# Learned estimates of DFT results for materials that may not exist

Within ML-r2SCAN+U, of the electrons alone, at long wavelengths, scheelite RbRuO4 is found to have a refractive index of 1.78.

diindium pentatelluride (In2Te5) (space group #9) was studied in ML-r2SCAN and r2SCAN+rVV10, where its refractive index equals 3.46.

Ca2Fe2TaN5 (space group #58) was studied in ML-r2SCAN and HSE06, where its refractive index equals 2.81.

La4N2Se3 (space group #12) was studied in ML-HSE06, where its refractive index equals 2.50.

TlHg2BS4 (space group #82) was studied in ML-r²SCAN, where its refractive index equals 2.85.

Within ML-r2SCAN and HSE06, CuSnTiO5 (space group #19) is found to have a refractive index of 2.11.

ordered Na0.5Li0.5MnBr1.5Cl1.5 (space group #146) was studied in ML-r2SCAN, of the electrons alone, at long wavelengths, where its refractive index equals 1.79.

HfCoBi (space group #216) was studied in ML-r²SCAN, where its refractive index equals 4.31.

ordered Ba0.5Sr0.5BeBO3F (space group #147) was studied in ML-HSE06, where its refractive index equals 1.633.

Within ML-r²SCAN, Al2SiS (space group I-42d) is found to have a refractive index of 2.95.

Within ML-r²SCAN, CaZrGe2O7 (space group #5) is found to have a refractive index of 1.84.

Within ML-r²SCAN, La4Hf3O12 (space group #2) is found to have a refractive index of 2.05.